Approximate values: calculated results with some random noise added.

Going by approximate r²SCAN, the energy of the highest-lying transition state in which the impurity atom moves for diffusion of scandium-site tin via scandium vacancies in bixbyite Sc₂O₃ (-2 charge state) should be about 2.94 eV.
For a system consisting of diffusion of gold-site palladium via gold vacancies in fcc Au, the approximate r²SCAN energy of the highest-lying transition state in which the impurity atom moves is 1.35 eV.
Q: What is the approximate HSE energy of the highest-lying transition state in which the impurity atom moves for Fe migration by the vacancy mechanism in BAs (F-43m, zinc-blende, on B's site, paired with a vacancy of B, charge -3, unpaired electrons: 1) (remark: If the spin changes on the way, to 3 unpaired electrons, the barrier in r2SCAN could be as low as 2.51 eV; In HSE06 the form with 3 unpaired electrons is 0.38 eV lower, and its own barrier is 2.86 eV; In r2SCAN, in the smaller cell, this record's own spin lies at only 2.30 eV at the highest saddle of the path with 3 unpaired electrons)? A: about 1.29 eV.
As for Cl migration by the vacancy mechanism in ZrSiO4 (I41/amd, zircon-type, on O's site, paired with a vacancy of O, charge +3), the energy of the highest-lying transition state in which the impurity atom moves with approximate HSE comes out at 3.04 eV.
For diffusion of zirconium-site titanium via zirconium vacancies in rock-salt ZrN (remark: The lowest form has the vacancy as far from the guest as the definition allows, so they may repel, and be kept together only by the definition), we find the approximate r²SCAN energy of the highest-lying transition state in which the impurity atom moves to be about 3.12 eV.
In this work, the energy of the highest-lying transition state in which the impurity atom moves for diffusion of silicon-site bismuth via silicon vacancies in 3C-SiC (-1 charge state, unpaired electrons: 2) (remark: The final single points moved r2SCAN's barrier by +0.19 eV, so it depends on the k-points, or on which electronic state a run finds; At the lowest form or the saddle a carrier is only weakly bound, and spreads over much of the supercell; In HSE06 the form with 0 unpaired electrons is 0.09 eV lower, and its own barrier is 4.93 eV) at the approximate HSE level is 3.18 eV.
Here the energy of the highest-lying transition state in which the impurity atom moves for diffusion of germanium-site carbon via germanium vacancies in diamond-cubic Ge (neutral) (remark: The final single points moved r2SCAN's barrier by -0.16 eV, so it depends on the k-points, or on which electronic state a run finds; At the lowest form or the saddle a carrier is only weakly bound, and spreads over much of the supercell) is given by approximate r²SCAN as about 2.03 eV.
Next is diffusion of niobium-site manganese via niobium vacancies in bcc Nb, where approximate r²SCAN puts the energy of the highest-lying transition state in which the impurity atom moves at about 0.6 eV.
The energy of the highest-lying transition state in which the impurity atom moves obtained with approximate r²SCAN for diffusion of gallium-site scandium via gallium vacancies in zinc-blende GaAs (-3 charge state) is 0.06 eV.
What does approximate r²SCAN give for the energy of the highest-lying transition state in which the impurity atom moves of diffusion of nitrogen-site carbon via nitrogen vacancies in wurtzite AlN (neutral)? about 4.20 eV.
The approximate r²SCAN data give the energy of the highest-lying transition state in which the impurity atom moves for Mg migration by the vacancy mechanism in Ga2O3 (C2/m, β-phase, on Ga's site, paired with a vacancy of Ga, charge -4) (remark: The guest and the vacancy have formal charges of one sign, so they may repel, and be kept together only by the definition) as 1.56 eV.
Based on approximate r²SCAN, the energy of the highest-lying transition state in which the impurity atom moves for Sc migration by the vacancy mechanism in Y2O3 (Ia-3, bixbyite, on Y's site, paired with a vacancy of Y, charge -3) is estimated at about 2.58 eV.
The table lists the approximate HSE energy of the highest-lying transition state in which the impurity atom moves for O migration by the vacancy mechanism in AlN (P63mc, wurtzite, on N's site, paired with a vacancy of N, charge +2) (remark: The guest and the vacancy have formal charges of one sign, so they may repel, and be kept together only by the definition) as 4.37 eV.
